TiFe2 on 3C-SiC(110) | ML-r2SCAN meta-GGA | interface energy: 2.7 J/m²
GeIn6N8Zn (F-43m), (2 1 1) facet | ML-r2SCAN meta-GGA | surface energy: 1.8 J/m2
Bi3MoSSb3Te2 (Pm), (0 0 1) facet | ML-r2SCAN+rVV10 | work function: 4.5 eV
MgPt2Zn (P4/mmm) | ML-r2SCAN meta-GGA | shear modulus: 72 GPa